Within ML-r2SCAN, the ordered CdSe0.25S0.75(11-20) surface (#160) is found to have a surface energy per unit area of 0.4 J/m2.

Within ML-r2SCAN, amorphous Al2O3 covered by Al3Au (remark: a learned potential made the glass) is found to have a rigid work of separation of 1.8 J/m2.